Estimates, from a fitted model

# ML-estimated heat of formation [eV per atom]; ML-estimated Debye temperature θ_D [K]
WS₃ (Pm-3m, no. 221): -0.28 230
Al₄Y: -0.36 400
TiNi₄: -0.34 430
NaEuF4: -3.81 340
Cs3P2Cl12I3: -1.14 110
CsH2F3: -2.17 170
ordered K₀.₅Li₀.₅F (C2/c, no. 15): -3.08 420
SeF₆: -1.62 150
SiAu3: -0.03 160
Cr₀.₀₂N₀.₉₈W₀.₉₈: -0.27 480
As₂PdSeS₃: -0.26 190
H4PBrO4: -1.38 290
CuI₂: -0.23 130
MgBi₂OF₆: -2.65 290
Eu₀.₉₉Ba₀.₀₁Ag₅: -0.17 190
CuSiS₃: -0.63 290
V₅Fe₆S₁₁: -0.85 360
Zr₂C (P-3m1, no. 164): -0.81 380
IrPd₃: 0.08 310
Ga₆Ag₇AsS₁₅: -0.55 250